{"formula": "double-layer VPS3", "xc": "ML-r2SCAN+rVV10", "remark": "this method failed a lab check", "separation work [J m-2]": 0.264}
{"formula": "double-layer LiVH2O2", "xc": "ML-r2SCAN+rVV10", "remark": "this method failed a lab check", "separation work [J m-2]": 0.572}
{"formula": "double-layer Ta2PdTe6", "xc": "ML-r2SCAN+rVV10", "remark": "this method failed a lab check", "separation work [J m-2]": 0.352}
{"formula": "double-layer CoP2O4", "xc": "ML-r2SCAN+rVV10", "remark": "this method failed a lab check", "separation work [J m-2]": 0.292}
{"formula": "bilayer LiC2N2H2S2Cl", "xc": "ML-r2SCAN+rVV10", "remark": "this method failed a lab check", "separation work [J m-2]": 0.290}
{"formula": "double-layer ThSe3", "xc": "ML-r2SCAN+rVV10", "remark": "this method failed a lab check", "separation work [J m-2]": 0.277}
{"formula": "bilayer TaTe2F2", "xc": "ML-r2SCAN+rVV10", "remark": "this method failed a lab check", "separation work [J m-2]": 0.303}
{"formula": "double-layer LuOI", "xc": "ML-r2SCAN+rVV10", "remark": "this method failed a lab check", "separation work [J m-2]": 0.265}
{"formula": "double-layer Y2TeBr2", "xc": "ML-r2SCAN+rVV10", "remark": "this method failed a lab check", "separation work [J m-2]": 0.213}
{"formula": "bilayer Cu2WS4", "xc": "ML-r2SCAN+rVV10", "remark": "this method failed a lab check", "separation work [J m-2]": 0.274}
{"formula": "double-layer Hg3AsSe4Br", "xc": "ML-r2SCAN+rVV10", "remark": "this method failed a lab check", "separation work [J m-2]": 0.335}
{"formula": "double-layer MnTe2", "xc": "ML-r2SCAN+rVV10", "remark": "this method failed a lab check", "separation work [J m-2]": 0.384}
{"formula": "double-layer Pt2SbTe2", "xc": "ML-r2SCAN+rVV10", "remark": "this method failed a lab check", "separation work [J m-2]": 0.559}
{"formula": "bilayer MgBr2", "xc": "ML-r2SCAN+rVV10", "remark": "this method failed a lab check", "separation work [J m-2]": 0.175}
{"formula": "double-layer RhI2", "xc": "ML-r2SCAN+rVV10", "remark": "this method failed a lab check", "separation work [J m-2]": 0.273}
{"formula": "double-layer MoO3", "xc": "ML-r2SCAN+rVV10", "remark": "this method failed a lab check", "separation work [J m-2]": 0.381}
{"formula": "double-layer InSBr", "xc": "ML-r2SCAN+rVV10", "remark": "this method failed a lab check", "separation work [J m-2]": 0.204}
{"formula": "double-layer Ga2TeS", "xc": "ML-r2SCAN+rVV10", "remark": "this method failed a lab check", "separation work [J m-2]": 0.240}
{"formula": "double-layer Ta2PtSe6", "xc": "ML-r2SCAN+rVV10", "remark": "this method failed a lab check", "separation work [J m-2]": 0.343}
{"formula": "double-layer CuC3NH4Ni", "xc": "ML-r2SCAN+rVV10", "remark": "this method failed a lab check", "separation work [J m-2]": 0.304}
{"formula": "double-layer CdInBr4", "xc": "ML-r2SCAN+rVV10", "remark": "this method failed a lab check", "separation work [J m-2]": 0.193}
{"formula": "bilayer ScOCl", "xc": "ML-r2SCAN+rVV10", "remark": "this method failed a lab check", "separation work [J m-2]": 0.209}
{"formula": "double-layer Li2WS4", "xc": "ML-r2SCAN+rVV10", "remark": "this method failed a lab check", "separation work [J m-2]": 0.179}
{"formula": "double-layer RbRe2O4F7", "xc": "ML-r2SCAN+rVV10", "remark": "this method failed a lab check", "separation work [J m-2]": 0.287}
{"formula": "bilayer Nb2S3", "xc": "ML-r2SCAN+rVV10", "remark": "this method failed a lab check", "separation work [J m-2]": 0.379}
{"formula": "bilayer ZnHSe3", "xc": "ML-r2SCAN+rVV10", "remark": "this method failed a lab check", "separation work [J m-2]": 0.282}
{"formula": "bilayer Cu2V4S3Cl2", "xc": "ML-r2SCAN+rVV10", "remark": "this method failed a lab check", "separation work [J m-2]": 0.338}
{"formula": "double-layer Ta2CSe2", "xc": "ML-r2SCAN+rVV10", "remark": "this method failed a lab check", "separation work [J m-2]": 0.382}
{"formula": "double-layer TiBrSe", "xc": "ML-r2SCAN+rVV10", "remark": "this method failed a lab check", "separation work [J m-2]": 0.254}
{"formula": "double-layer Ti2AsTe2", "xc": "ML-r2SCAN+rVV10", "remark": "this method failed a lab check", "separation work [J m-2]": 0.371}
{"formula": "bilayer GeS", "xc": "ML-r2SCAN+rVV10", "remark": "this method failed a lab check", "separation work [J m-2]": 0.461}
{"formula": "double-layer MnCaS3", "xc": "ML-r2SCAN+rVV10", "remark": "this method failed a lab check", "separation work [J m-2]": 0.339}